Estimates from a network trained on simulations (not calculations)

ML-r2SCAN predicts that the (311) surface of ScNbFe2 (Fm-3m) has a surface energy per unit area of 2.06 J m-2.

ML-r2SCAN predicts that a (001)-oriented surface of orthorhombic Mg$_3$Ag$_4$Al$_4$ (Immm, No. 71) has a surface energy per unit area of 0.93 J m-2.

ML-r2SCAN predicts that the (11-20) surface of Zr6SnSb2 (P-62m) has a surface energy per unit area of 1.51 J m-2.

ML-r2SCAN predicts that a (100)-oriented surface of orthorhombic MnZr$_2$O$_5$ (Cmcm, No. 63) has a surface energy per unit area of 0.96 J m-2.

ML-r2SCAN gives a (0001)-oriented surface of hexagonal barium iridate (P6$_3$cm, No. 185) a surface energy per unit area of 0.75 J m-2.

ML-r²SCAN+rVV10 gives the (110) surface of Ta2Mn (I4/mcm) a surface energy per unit area of 3.17 J m-2.

ML-r2SCAN gives the (011) surface of AlGe3C3N (Pmm2) a surface energy per unit area of 2.40 J m-2.

ML-r2SCAN gives a (0001)-oriented surface of hexagonal Co$_2$Ir$_3$ (P6$_3$/mmc, No. 194) a surface energy per unit area of 1.90 J m-2.

ML-r2SCAN gives a (11-22)-oriented surface of hexagonal Zr$_5$Ge$_3$C (P6$_3$/mcm, No. 193) a surface energy per unit area of 1.85 J m-2.

ML-r2SCAN gives a (110)-oriented surface of cubic cesium monoxide (Fm-3m, No. 225) a surface energy per unit area of 0.18 J m-2.

ML-r2SCAN gives a (041)-oriented surface of orthorhombic MnScInS$_3$ (Cmcm, No. 63) a surface energy per unit area of 0.35 J m-2.

ML-r2SCAN gives a (101)-oriented surface of triclinic GdAl$_{23}$SnSi$_5$O$_{48}$ (P1, No. 1) a surface energy per unit area of 1.46 J m-2.

ML-r2SCAN gives the (01-18) surface of TaNb2Co9 (R-3m) a surface energy per unit area of 2.63 J m-2.

ML-r2SCAN gives a (112)-oriented surface of tetragonal HfGaAlGe (I-4m2, No. 119) a surface energy per unit area of 0.90 J m-2.

ML-r²SCAN+rVV10 gives a (100)-oriented surface of cubic Cu$_9$O$_8$(O$_2$) (P2$_1$3, No. 198) a surface energy per unit area of 1.11 J m-2.

ML-r2SCAN predicts that the (10-12) surface of YNi4B (P6/mmm) has a surface energy per unit area of 2.11 J m-2.